Estimates, from a fitted model

Columns: ML-estimated elastic constant C44 [GPa]; ML-estimated formation enthalpy [eV atom⁻¹]; ML-estimated linear thermal expansion coefficient [10⁻⁶ K⁻¹]
K₀.₉Cs₀.₁Br, 4.79, -2.04, 39.7
YVS₄, 21.7, -1.42, 10.3
OAl₀.₁₆Zn₀.₈₄, 41.0, -2.11, 4.7
HoGaNi2B2, 82, -0.58, 10.1
ordered K₀.₅Na₀.₅CeBr₃Cl, 10.0, -2.28, 24.5
Ca₃Mn₄Be₆Ge₉, 60, -0.33, 14.2
Sc₀.₉₅Fe₀.₀₅Cl₃, 8.7, -2.35, 20.1
SiAu, 41.2, -0.05, 12.9
Co₃Sb₇, 62, -0.15, 10.8
Yb0.85La0.15B12, 178, -0.33, 5.3
Ca₀.₉₅Eu₀.₀₅Mg₂, 18.8, -0.13, 21.0
Sr₃Os₂O₇, 59, -2.23, 9.0
CaIF, 13.2, -3.03, 25.1
Nb₀.₄₈Mn₂.₅₂, 97, -0.10, 15.6
Rb3PdCl7, 7.6, -1.53, 42.1
Al0.8Co6.32W0.704Bi0.176, 131, -0.07, 11.0
In0.95Cd0.05, 7.2, -0.03, 28.6
YbH₁₂, 6.8, -0.08, 25.0
Ni0.2Al0.8, 53, -0.32, 15.1
Ca₁₃MgSi₂Cl₁₈O₉, 17.4, -2.93, 18.9
Ti0.2Nb0.8, 25.4, -0.05, 8.4
SrTlF₃, 15.8, -3.13, 21.6
CoCl3, 11.1, -0.87, 24.2
Fe₀.₄₈Ni₀.₅₂, 116, -0.06, 11.9